Estimates, from a fitted model

Columns: ML-estimated nanoindentation hardness [GPa]; ML-estimated volume per atom [Å³]; ML-estimated Debye temperature [kelvin]
manganese oxide Mn2O: 7.1, 11.64, 441
As2Cu0.8811Ir0.03Mn0.0089Os0.08: 5.4, 18.29, 306
yttrium iron boride Y4FeB13: 21.5, 10.76, 770
strontium molybdenum sulfide SrMoS4: 1.70, 25.0, 235
gallium bismuth platinum oxide Ga5Bi3Pt2O16: 7.6, 12.41, 355
Ti0.4W0.6C: 29.8, 10.27, 642
BiCuSe2: 1.32, 24.3, 183
NbSMoW (Im-3m): 7.2, 15.71, 307
Li2Ti2CoIrGe2: 7.6, 13.20, 415
lanthanum oxide LaO6: 2.64, 14.86, 269
Ba2GeO4: 3.86, 17.03, 315
Gd6Ru2Si: 3.48, 25.2, 192
intermetallic Li0.08Na0.92: 0.103, 37.4, 167
CoGeS (Pca2_1, no. 29): 7.8, 14.39, 519
iridium tin oxide Ir0.8Sn0.2O2: 16.0, 10.90, 440
iridium phosphide Ir3P: 9.7, 13.70, 305